{"formula": "LiSr2ReO6", "sg": "Fm-3m", "xc": "ML-DFT (r2SCAN)", "vibrational free energy at 1000 K [meV atom⁻¹]": -255}
{"formula": "Mg2Pd4InGa", "sg": "P4/mmm", "xc": "ML-DFT (r2SCAN)", "lowest principal unscreened plasma frequency [eV]": 7.2}
{"formula": "ScV3C", "sg": "I4/mmm", "xc": "ML-DFT (r2SCAN)", "hyperbolic window width [eV]": 0.00}
{"formula": "YbRu2Ge2", "sg": "P4/nmm", "xc": "ML-DFT (r2SCAN)", "ε″(633 nm)": 17}
{"formula": "AgCd2BTe4", "sg": "I-42m", "case": "Cd(B)", "xc": "ML-r2SCAN+rVV10 with HSE06 band edges", "remark": "further charges may be stable", "(0/-) thermodynamic transition level below the conduction band edge [eV]": 1.6}
{"formula": "InGaP2", "sg": "R3m", "case": "Mg on In's site, in the growth that favours it most", "xc": "ML-r2SCAN with HSE06 band edges", "remark": "further charges may be stable", "formation energy E_f of the defect with charge -1 for a Fermi level at the top of the valence band [eV]": 1.1}
{"formula": "SrCaMn2O6", "sg": "P21/m", "xc": "ML-r2SCAN shifted to the HSE06 gap", "threshold energy for direct absorption of 1 per micrometer [eV]": 2.4}
{"formula": "Na3HgF7", "sg": "Cm", "xc": "ML-DFT (r2SCAN)", "estimated smallest direct gap [eV]": 0.5}